Calculated results with some random noise added

4H-SiC (P63mc), P on Si's site next to a vacancy of Si by approximate HSE06 (remark: P_Si–v_Si(+1) can rearrange into a lower defect; P_Si–v_Si can rearrange into a lower defect) → transition level ε(0/+) measured from the VBM 1.59 eV
hafnium zirconate (HfZrO4) (Pc), tantalum-yttrium pair (TaHf–YZr), an ordered alloy by approximate HSE06 → transition level ε(−/0) measured from the VBM 4.3 eV
rhombohedral lanthanum aluminium oxide (R-3c), silicon-strontium pair (SiAl–SrLa) by approximate HSE06 → Eb (energy cost of separating the pair) for EF at the CBM 0.11 eV
gallium monoarsenide (GaAs), interstitial boron (B_i) diffusion, charge state -1 by approximate r2SCAN → E_mig for 3D diffusion 0.47 eV
2H-moly disulfide (P63/mmc), oxygen-hydrogen pair (O_S–H_i) by approximate HSE06 → Eb (energy cost of separating the pair) for neutral defects 1.05 eV
rutile tin(IV) oxide (P42/mnm), tantalum-vacancy pair (TaSn–VSn) by approximate HSE06 (remark: the host may rearrange around Ta_Sn–v_Sn(0); Ta_Sn–v_Sn can rearrange into a lower defect) → transition level ε(2−/0) measured from the VBM 1.6 eV
elemental silicon (Si), indium-cobalt pair (In_Si–Co_i) by approximate HSE06 (remark: at or just beyond a band edge in HSE06) → transition level ε(0/+) measured down from the CBM 1.32 eV
Si2N2O (Cmc21), F on O's site next to O on N's site by approximate HSE06 → transition level ε(2−/0) measured down from the CBM 1.19 eV